ML-r2SCAN+rVV10 gives bilayer TaNiTe3 (remark: this method failed a lab check) a work of separation W_sep of 0.351 J/m². ML-r2SCAN+rVV10 predicts that a bilayer of InPTe₃ (remark: this method failed a lab check) has a work of separation W_sep of 0.284 J/m². ML-r2SCAN+rVV10 predicts that a bilayer of YAgP₂Se₆ (remark: this method failed a lab check) has a work of separation W_sep of 0.249 J/m². ML-r2SCAN+rVV10 predicts that bilayer V2CSe2 (remark: this method failed a lab check) has a work of separation W_sep of 0.389 J/m². ML-r2SCAN+rVV10 gives bilayer AcAgSb2Te6 (remark: this method failed a lab check) a work of separation W_sep of 0.353 J/m². ML-r2SCAN+rVV10 gives a bilayer of CdUSe₃ (remark: this method failed a lab check) a work of separation W_sep of 0.357 J/m². ML-r2SCAN+rVV10 gives a bilayer of SnAsS₃ (remark: this method failed a lab check) a work of separation W_sep of 0.294 J/m². ML-r2SCAN+rVV10 gives a bilayer of HfTe₃ (remark: this method failed a lab check) a work of separation W_sep of 0.381 J/m². ML-r2SCAN+rVV10 gives a bilayer of Sr₂FeO₃Cl (remark: this method failed a lab check) a work of separation W_sep of 0.349 J/m². ML-r2SCAN+rVV10 predicts that a bilayer of Ni₂In₂S₅ (remark: this method failed a lab check) has a work of separation W_sep of 0.398 J/m². ML-r2SCAN+rVV10 gives a bilayer of GaTe (remark: this method failed a lab check) a work of separation W_sep of 0.232 J/m². ML-r2SCAN+rVV10 predicts that a bilayer of Zn₂Al₂S₅ (remark: this method failed a lab check) has a work of separation W_sep of 0.412 J/m².